(310)-oriented Y<sub>4</sub>Pt surface [I4/m, tetragonal]
functional: ML-r²SCAN
work function: 3.21 eV

(110)-oriented NbRhSi surface [P4/nmm, tetragonal]
functional: ML-r²SCAN
work function: 4.23 eV

ordered Cd<sub>0.5</sub>Zn<sub>0.5</sub>Se [Pmn2<sub>1</sub>, orthorhombic], indium incorporated on the cadmium sublattice
functional: ML-DD-RSH-CAM
remark: further charges may be stable
(1+/0) thermodynamic transition level above the valence band edge: 2.38 eV

SrNiGe [Pnma], Ge and Ni on each other's sites, charge: 0
functional: ML-r²SCAN
total energy change on exchanging the positions of two nearby atoms: 1.81 eV

Zn<sub>3</sub>TeS<sub>2</sub> [Cc, monoclinic], chromium incorporated on the zinc sublattice
functional: ML-r2SCAN with HSE06 band edges
remark: further charges may be stable
(0/1−) thermodynamic transition level above the valence band edge: 1.96 eV

Fm-3m Pt(100) on P2/c GdTaO4(010)
functional: ML-r2SCAN+rVV10 with HSE06 band edges
remark: this method failed a lab check; 4f levels left out
n-type SBH: 1.83 eV

junction between HgCdTe (Hg fraction 0.3125) and CdMgTe (Cd fraction 0.875) on a (001) Zn<sub>0.5</sub>Cd<sub>0.5</sub>Te substrate
functional: ML-HSE06 + spin-orbit coupling
remark: this method failed a lab check
valence band discontinuity ΔE<sub>v</sub> (positive if higher in the first layer): 0.26 eV

beta-tungsten, Cr in dilute solid solution
functional: ML-r²SCAN
E<sub>sol</sub> relative to the pure solute element: 0.40 eV

junction between β-(In<sub>0.25</sub>Ga<sub>0.75</sub>)<sub>2</sub>O<sub>3</sub> and β-AlIn<sub>0.25</sub>Ga<sub>0.75</sub>O<sub>3</sub> on a (001) β-Ga<sub>2</sub>O<sub>3</sub> substrate
functional: an ML model of a dielectric-dependent hybrid + spin-orbit coupling
remark: this method failed a lab check
valence band discontinuity ΔE<sub>v</sub> (positive if higher in the first layer): 0.27 eV

SbO(PO4) [C2/c]
functional: ML-HSE06
electronic part of the relative permittivity (ε<sub>el</sub>): 2.91

Ca<sub>4</sub>Ga<sub>7</sub>AlO<sub>16</sub> [P2<sub>1</sub>, monoclinic]
functional: ML-HSE06
total (electronic + ionic) dielectric constant: 11.1

Ba<sub>2</sub>Y<sub>15</sub>Fe<sub>2</sub> [C2/m, monoclinic]
functional: ML-r2SCAN+rVV10
formation energy from the elements: 0.11 eV per atom

YLa3SbN13 [#2]
functional: ML-r2SCAN+rVV10
compression modulus: 75 GPa

Sr7CaGe2O12 [R32]
functional: ML-HSE06
estimated VBM–CBM gap: 4.64 eV

largely disordered IrGe on amorphous Al2O3
functional: ML-r²SCAN
remark: a learned potential made the glass
unrelaxed work of adhesion: 1.20 J m-2

Be<sub>3</sub>Sc<sub>2</sub>Si<sub>6</sub>O<sub>18</sub> [P6/mcc, hexagonal]
functional: ML-r²SCAN
electronic part of the relative permittivity (ε<sub>el</sub>): 2.70

CaLa<sub>2</sub>C<sub>6</sub> [P2<sub>1</sub>/c, monoclinic]
functional: ML-r²SCAN
estimated VBM–CBM gap: 1.06 eV

C10H10S2HgBr6O2 [P-1]
functional: ML-r2SCAN+rVV10
electron band mass: 3.5 mₑ

ScSbSe<sub>3</sub> [P2<sub>1</sub>/m, monoclinic], silicon incorporated on the antimony sublattice
functional: ML-r2SCAN+rVV10 with HSE06 band edges
remark: further charges may be stable
(0/1−) thermodynamic transition level above the valence band edge: 0.25 eV

Sr<sub>2</sub>CaO<sub>3</sub> [Fddd, orthorhombic]
functional: ML-HSE06
electronic part of the relative permittivity (ε<sub>el</sub>): 3.36

(10-17)-oriented ErInTe<sub>2</sub> surface [R-3m, rhombohedral]
functional: ML-r2SCAN+rVV10
remark: 4f levels left out
ionization potential: 4.13 eV

KZn4As3 [R-3m], (0001) surface
functional: ML-r²SCAN
ionization potential: 1.45 eV

Hf3N4 [I-43d], interstitial H
functional: ML-r2SCAN with HSE06 band edges
remark: further charges may be stable
(1+/0) thermodynamic transition level above the valence band edge: 1.87 eV

amorphous Se62W24Co14 oxide
functional: ML-r2SCAN+rVV10
remark: a learned potential made the glass
formation energy E<sub>f</sub>: -1.51 eV per atom